Output of a DFT surrogate for materials that may not exist (not simulated directly).

Calculations on Tl₂HgSiO₄ (Fmm2, No. 42) with ML-hybrid DFT (HSE06) yield a predicted direct gap E_g,dir with spin-orbit coupling included of 2.64 eV.

Calculations on TlLaTeSe (R3̄m, No. 166) with ML-hybrid DFT (HSE06) yield a predicted direct gap E_g,dir with spin-orbit coupling included of 1.95 eV.

With ML-DFT (r2SCAN), we obtain for Na₆Li₂ZrTi₃O₁₂ (P1̄, No. 2) a predicted direct gap E_g,dir with spin-orbit coupling included of 3.80 eV.

With ML-hybrid DFT (HSE06), we obtain for BaSrSc₂Sb₂O₈ (Cm, No. 8) a predicted direct gap E_g,dir with spin-orbit coupling included of 3.63 eV.

With ML-DFT (r2SCAN), we obtain for LiPrW2O8 (P-1) (remark: 4f levels left out) a predicted direct gap E_g,dir with spin-orbit coupling included of 4.07 eV.

With ML-GW (G0W0 from r2SCAN), we obtain for Fr₂B₁₂H₁₂ (Fm3̄, No. 202) a predicted direct gap E_g,dir with spin-orbit coupling included of 7.83 eV.

With ML-hybrid DFT (HSE06), we obtain for C₆H₇BrO₃ (P2₁/c, No. 14) a predicted direct gap E_g,dir with spin-orbit coupling included of 3.69 eV.

With ML-r2SCAN+rVV10, we obtain for C₉H₁₈F₃O₃SeTe₂ (P1̄, No. 2) a predicted direct gap E_g,dir with spin-orbit coupling included of 1.73 eV.

Calculations on C₁₁H₁₃FN₂O₅ (P1̄, No. 2) with ML-r2SCAN+rVV10 yield a predicted direct gap E_g,dir with spin-orbit coupling included of 3.40 eV.

Calculations on NaAsSe (Pnma, No. 62) with ML-hybrid DFT (HSE06) yield a predicted direct gap E_g,dir with spin-orbit coupling included of 1.37 eV.

With ML-hybrid DFT (HSE06), we obtain for LaScNb₂O₈ (P6̄2m, No. 189) a predicted direct gap E_g,dir with spin-orbit coupling included of 4.96 eV.

With ML-hybrid DFT (HSE06), we obtain for Tl5ICl4 (C2/m) a predicted direct gap E_g,dir with spin-orbit coupling included of 2.49 eV.

With ML-DFT (r2SCAN), we obtain for Ba₂SrCaSn₂ (Ibam, No. 72) a predicted direct gap E_g,dir with spin-orbit coupling included of 0.34 eV.

Calculations on HfGa₆Bi₃B₃O₂₀ (P2₁/c, No. 14) with ML-hybrid DFT (HSE06) yield a predicted direct gap E_g,dir with spin-orbit coupling included of 4.35 eV.

Calculations on Pb₂CoO₂Br₂ (C2/m, No. 12) with ML-r2SCAN+rVV10 yield a predicted direct gap E_g,dir with spin-orbit coupling included of 1.99 eV.

With ML-r2SCAN+rVV10, we obtain for C₁₃H₁₀Cl₂Br₂PtO (P1̄, No. 2) a predicted direct gap E_g,dir with spin-orbit coupling included of 2.25 eV.

With ML-hybrid DFT (HSE06), we obtain for Cd₂SrO₂Cl₂ (C2/m, No. 12) a predicted direct gap E_g,dir with spin-orbit coupling included of 3.92 eV.

Calculations on As₄Te₃Se₃ (R3m, No. 160) with ML-r2SCAN+rVV10 yield a predicted direct gap E_g,dir with spin-orbit coupling included of 0.41 eV.

Calculations on LiCu₂Pb₂Br₁₃ (Cccm, No. 66) with ML-hybrid DFT (HSE06) yield a predicted direct gap E_g,dir with spin-orbit coupling included of 1.38 eV.

With ML-hybrid DFT (HSE06), we obtain for Cd4Fe3Si3O12Te (P-43n) a predicted direct gap E_g,dir with spin-orbit coupling included of 2.28 eV.

Calculations on K₂TiOSe₂ (C2/m, No. 12) with ML-hybrid DFT (HSE06) yield a predicted direct gap E_g,dir with spin-orbit coupling included of 3.02 eV.

With ML-GW (G0W0 from r2SCAN), we obtain for La₂O₃ (P3̄m1, No. 164) a predicted direct gap E_g,dir with spin-orbit coupling included of 5.98 eV.

With ML-hybrid DFT (HSE06), we obtain for NiAl₂S₃ (Cmc2₁, No. 36) a predicted direct gap E_g,dir with spin-orbit coupling included of 1.89 eV.

With ML-hybrid DFT (HSE06), we obtain for FrKUS₄ (Cmcm, No. 63) a predicted direct gap E_g,dir with spin-orbit coupling included of 1.06 eV.